According to ML-r2SCAN with HSE06 band edges, the Al_In defect in yttrium indium oxide [P6_3cm] (remark: further charges may be stable) has an acceptor ionization energy (0/-1) of 4.00 eV. According to ML-r2SCAN with HSE06 band edges, the v_O defect in BiBO2Se [Cmc2_1] (remark: further charges may be stable) has an acceptor ionization energy (0/-1) of 1.96 eV. At the ML-HSE06 level, the N_O defect in nickel dioxide [P-3m1] (remark: further charges may be stable) shows an acceptor ionization energy (0/-1) of 1.55 eV. At the ML-DD-RSH-CAM level, N vacancy in BaSi7N10 [Pc] (remark: further charges may be stable) shows an acceptor ionization energy (0/-1) of 4.27 eV. At the ML-r2SCAN with HSE06 band edges level, the v_Ge defect in Ga2MgGeN4 [I-42m] (remark: further charges may be stable) shows an acceptor ionization energy (0/-1) of 2.38 eV. At the ML-r2SCAN with HSE06 band edges level, the N_O defect in BaMoO6Se [P2_1/c] (remark: further charges may be stable) shows an acceptor ionization energy (0/-1) of 1.99 eV. According to ML-DD-RSH-CAM, the v_Li defect in InLiK2P2 [Cmce] (remark: further charges may be stable) has an acceptor ionization energy (0/-1) of 0.27 eV. According to ML-r2SCAN with HSE06 band edges, the N_Se defect in copper gallium diselenide [I-42d] (remark: further charges may be stable) has an acceptor ionization energy (0/-1) of 0.05 eV. At the ML-DD-RSH-CAM level, the Si_Al defect in Al2Sr3P4 [C2/c] (remark: further charges may be stable) shows an acceptor ionization energy (0/-1) of 2.02 eV. According to ML-DD-RSH-CAM, the Pt_Na defect in HoNaP4O12 [P2_1/c] (remark: further charges may be stable; 4f levels left out) has an acceptor ionization energy (0/-1) of 7.73 eV. According to ML-HSE06, the I_O defect in ZnYPO [R-3m] (remark: further charges may be stable) has an acceptor ionization energy (0/-1) of 1.81 eV. At the ML-r2SCAN+rVV10 with HSE06 band edges level, the S_Sn defect in copper manganese tin sulfide [I-42m] (remark: further charges may be stable) shows an acceptor ionization energy (0/-1) of 0.91 eV.